ML-hybrid DFT (HSE06) predicts that VCl2F2 (P2/c) has a predicted energy gap of 2.50 eV. ML-r2SCAN+U+rVV10 and HSE06 predicts that K4HgBr6 (Immm) has a clamped-ion dielectric permittivity ε(∞) of 2.92. ML-DFT (r2SCAN) predicts that Y(SeO4)F (C2/m) (for T = 300 K) has a k_L (no isotope scattering) of 2.03 W/m·K. ML-DFT (r2SCAN) predicts that V3AuC2 (C2/m) has a formation energy from the elements of -0.47 eV per atom. ML-HSE06 + spin-orbit coupling predicts that Ge/Ge0.125Si0.875 on a (001) InAs substrate (remark: this method failed a lab check) has a band offset CBM(second layer) − CBM(first layer) of -0.24 eV. ML-DFT (r2SCAN) predicts that Hf2AlGe3F17 (Fm-3m) (remark: without LO-TO splitting) has a top zone-centre optical mode of 683 1/cm. ML-DFT (r2SCAN) gives Sc5Pt2As (I4/mcm) a bulk modulus K of 97 GPa. ML-r2SCAN with HSE06 band edges predicts that Ni2Si on AlN(0001) (remark: this method failed a lab check) has a Schottky barrier to the conduction band of 2.72 eV. ML-DFT (r2SCAN) predicts that Pd7FeBi2Sb2 (I4/mmm) has a predicted energy gap of 0.00 eV. ML-DFT (r2SCAN) predicts that the (001) surface of AuRhZr2 (Cmcm) has an E_vac − E_F of 4.00 eV. ML-DFT (r2SCAN) gives a dilute Ge impurity in In (I4/mmm) an impurity solution energy relative to its pure element of 0.75 eV. ML-r2SCAN+U predicts that MnAs4O7 (P1) has a modulus of rigidity (G) of 11.0 GPa. ML-DFT (r2SCAN) predicts that Ce3PuIn6Pb6O29 (P-3) (remark: without LO-TO splitting) has a top zone-centre optical mode of 647 1/cm. ML-r2SCAN+rVV10 with HSE06 band edges predicts that the Cu(111)–SiO2(0001) (quartz structure) interface has a Schottky barrier to the conduction band of 2.65 eV. ML-r2SCAN+rVV10 with HSE06 band edges gives Immm Rb2PtS2(001) on Fm-3m SrSe(100) a band offset VBM(film) − VBM(substrate) of 1.81 eV. ML-r2SCAN with HSE06 band edges gives an O vacancy (V(O)) in Sm5Si2O8(SeO3)3F (P-1) (Δμ at the growth limit of lowest defect ΔH_f) (remark: further charges may be stable) an energy of defect formation with the Fermi level at the gap centre of 1.83 eV. ML-DFT (r2SCAN) predicts that YHfSe2 (Imm2) has a modulus of rigidity (G) of 59 GPa. ML-DFT (r2SCAN) gives Ta2C on BAs(001) an areal energy density of the interface of 1.55 J/m2. ML-r2SCAN+U on a learned potential's paths gives Mg vacancy hopping in Mg2Co(PO4)2 (P2_1/c) (ion charge: 2, path: the easiest) a migration barrier of 1.74 eV. ML-r2SCAN+rVV10 gives Sn0.17Si0.28Se0.34S0.21 glass (remark: a learned potential made the glass) a mass density of 3.59 g/cm³. ML-r2SCANh gives Nd4Ti3O12 (P31c) (remark: 4f levels left out) a predicted energy gap of 4.39 eV. an ML model of a dielectric-dependent hybrid + spin-orbit coupling gives β-In0.25Ga1.75O3/β-Al0.25In0.5Ga1.25O3 on β-Al1.5Ga0.5O3(−201) (remark: this method failed a lab check) a band offset CBM(second layer) − CBM(first layer) of -0.04 eV. ML-r2SCAN+rVV10 predicts that La7BiO12 (R-3) has a formation energy from the elements of -3.42 eV per atom. ML-r2SCAN+rVV10 predicts that a (110)-oriented SiSeS surface (P1) has an ionization potential (IP) of 6.18 eV.